Estimates, from a fitted model

Columns: ML-estimated static dielectric constant; ML-estimated highest zone-center phonon frequency [cm-1]
Ba2EuTaO6 = 36.1, 755
Be$_{0.4}$Mg$_{0.6}$O = 9.2, 826
Ba4ErB3O10 = 11.6, 1306
Na$_{3}$Ta$_{5}$H$_{24}$O$_{26}$ = 10.3, 3141
SBr$_{6}$ (Im$\bar{3}$m, No. 229) = 5.7, 472
Nd3Al5O12 = 11.7, 855
SrZrV$_{2}$O$_{8}$ = 13.5, 954
Sr$_{5}$Ta$_{2.59}$Nb$_{1.41}$O$_{15}$ (P$\bar{3}$m1, No. 164) = 35.0, 903
EuZrNbO$_{6}$ = 27.7, 818
Ti$_{3}$SnS$_{7}$ = 52, 404
Sr4Nb2O9 = 16.0, 798
CaNiO$_{7}$V$_{2}$ = 9.7, 955
IBr$_{0.95}$Cl$_{0.05}$ = 5.6, 245
KEuCr$_{2}$O$_{8}$ = 8.9, 937
Sc2CoS4 = 13.9, 375
BaLaYO$_{4}$ (I4/mmm, No. 139) = 24.8, 592
Bi0.1Gd0.9VO4 (I41/amd) = 12.1, 889
Ga2Mo3S12 = 7.7, 532
Ba$_{2}$MnCrO$_{6}$ = 20.5, 758
Ca$_{0.84}$Sr$_{0.16}$MnO$_{3}$ = 37.3, 731
Cs$_{4}$MnNiF$_{10}$ = 6.1, 561
NdYbO3 = 23.2, 602
SrZr2PbO6 = 67, 769
Li$_{3}$CrO$_{4}$Cl = 6.1, 970
CuS$_{4}$H$_{5}$C$_{2}$Cl (P2$_{1}$/c, No. 14) = 5.4, 3155
TlP = 20.4, 297
EuGd$_{2}$ClO$_{4}$ = 14.6, 603
Ca$_{2}$SmNbO$_{6}$ = 28.5, 757
Ba$_{4}$Hf$_{13}$O$_{30}$ = 17.9, 798
Y$_{2}$GeN$_{2}$O$_{2}$ = 11.8, 881
RbMnCoAs$_{2}$F$_{15}$ = 4.55, 758